Estimated by a model fitted to DFT

BaO(100) [Fm-3m]/InGa3N4(010) [Cm] [wurtzite (11-20)] interface
functional: estimated r2SCAN+rVV10
interface separation energy: 1.7 J/m^2

In(101) [I4/mmm]/K2Te(110) [Fm-3m] interface
functional: estimated r2SCAN+rVV10
remark: this method failed a lab check: work of separation
interface separation energy: 0.5 J/m^2

Cs2PtCl6(100) [Fm-3m]/CdSe(11-20) [P63mc] interface
functional: estimated r2SCAN+rVV10
interface separation energy: 0.2 J/m^2

Ni(111) on MgAl2O4(001)
functional: estimated r2SCAN+rVV10
remark: this method failed a lab check: a work of adhesion's change between two substrates
work of interfacial separation per unit area: 1.1 J/m^2